Machine-learning estimates, not calculations

Formula & Symmetry & Case & Functional & Remark & Result \\
\hline
beta-Si3N4 & P63/m & nearest-neighbor pair of a V_Si vacancy and substitutional Sn on the Si sublattice & ML-HSE06 & shallow levels aren't counted & ε(-2/-3) referenced to the valence band edge 3.24 eV \\
monoclinic HfO2 & - & nearest-neighbor pair of an extra, interstitial potassium atom and a niobium atom occupying a hafnium site & ML-estimated HSE06 & - & binding energy (positive if they attract) (Nb_Hf(0) + K_i(+1) → Nb_Hf–K_i(+1)) 0.19 eV \\
2H-MoS2 & P63/mmc & Zr_Mo substitutional defect paired with the Nb-on-Mo substitution at nearest-neighbour distance & estimated HSE06 & - & neutral-state association energy -0.19 eV \\
α-quartz SiO2 & - & Ge_Si-Cr_i complex & surrogate HSE06 & - & binding energy of the pair in charge state -1 1.1 eV \\
monoclinic ZrO2 & - & nearest-neighbor pair of a Lu_Zr substitution and a B atom occupying a Zr site & ML-predicted HSE06 & - & binding energy with the Fermi level at the host's own trapped hole's level 0.48 eV \\
MgO & Fm-3m & P at a site normally held by O and a single Ga atom replacing Mg on neighbouring sites & surrogate HSE06 & - & complex binding energy for total charge +4 -0.63 eV \\
4H-SiC & P63mc & N occupying one Si site in the first coordination shell of an extra H atom between lattice sites & ML-predicted HSE06 & - & binding energy of the pair in charge state 0 2.37 eV \\
h-BN & P63/mmc & Se substituting for N in the first coordination shell of the Fe-on-B substitution & ML-estimated HSE06 & shallow levels aren't counted & +1/0 level relative to the VBM 1.79 eV \\
rhombohedral LaAlO3 & - & complex of a Mg_Al substitution and Sc substituting for La & ML-HSE06 & - & binding energy (positive if they attract) (Mg_Al(0) + Sc_La(+1) → Mg_Al–Sc_La(+1)) 0.49 eV \\
β-Ga2O3 & - & Cl_O-C_i pair & surrogate HSE06 & shallow levels aren't counted & transition level above valence band (+2/+1) 2.71 eV \\
Hf0.5Zr0.5O2 in hafnia's polar orthorhombic form, with Hf and Zr in alternate (001) planes & - & Li_i defect as a nearest neighbour of the C-on-O substitution & ML-estimated HSE06 & shallow levels aren't counted & +5/+3 ionization level above the VBM 2.74 eV \\
GaN & P63mc & As on interstitial sites in the +1 charge state, wurtzite & surrogate HSE06 & - & migration barrier 1.19 eV \\
zinc-blende ZnS & - & first-neighbour pair formed by a vacancy left by a missing Zn atom and the N-on-S substitution & ML-estimated HSE06 & - & binding energy (positive if they attract) (Fermi level at the conduction band's bottom) -1.2 eV \\
GeO2 & P3121 & +1 state of O-site Br with an adjacent O vacancy, α-quartz & ML-estimated r2SCAN & - & migration barrier 3.46 eV \\
wurtzite AlN & P63mc & Ca_Al-Cd_Al pair & ML-HSE06 & - & energy gain upon Ca_Al(0) + Cd_Al(0) → Ca_Al–Cd_Al(0) 0.29 eV \\
sapphire (Al2O3) & - & Sc on Al's site next to interstitial Co & ML-estimated HSE06 & - & reaction energy gain for Sc_Al(0) + Co_i(+2) → Sc_Al–Co_i(+2) 0.2 eV \\
CdTe & F-43m & interstitial Ba in the +2 charge state, zinc-blende & ML-estimated r2SCAN & - & energy barrier for diffusion (excluding formation) 1.08 eV \\
InGaZnO4 & P2/m & Mn replacing a Zn atom paired with Zr substituting for Zn, an ordered alloy & estimated HSE06 & - & binding energy of the complex formed via Mn_Zn(0) + Zr_Zn(+2) → Mn_Zn–Zr_Zn(+2) 0.14 eV \\
bixbyite In2O3 & Ia-3 & Zr on In's site next to interstitial C & ML-HSE06 & - & binding energy of the complex formed via Zr_In(+1) + C_i(0) → Zr_In–C_i(+1) 0.33 eV \\
zinc-blende GaSb & F-43m & Ca on Ga's site next to a vacancy of Ga & ML-HSE06 & shallow levels aren't counted & thermodynamic charge transition level (-2/-3) from the valence band 0.57 eV \\
fluorite CaF2 & - & complex of a lanthanum atom occupying a calcium site and substitutional tellurium on the fluorine sublattice & ML-HSE06 & - & fixed-charge binding energy (q = +4) -0.88 eV \\
bixbyite Sc2O3 & - & P on Sc's site next to a vacancy of O & ML-predicted HSE06 & - & energy lowering upon pairing, P_Sc(+2) + v_O(0) → P_Sc–v_O(+2) 1.3 eV \\
TiN & - & substitutional Ag on the N sublattice diffusing with a N vacancy, rock-salt & surrogate r2SCAN & - & migration energy 3.42 eV \\
Y2O3 & Ia-3 & interstitially diffusing B carrying total charge -1, bixbyite & estimated r2SCAN & - & hopping barrier for long-range diffusion 1.69 eV \\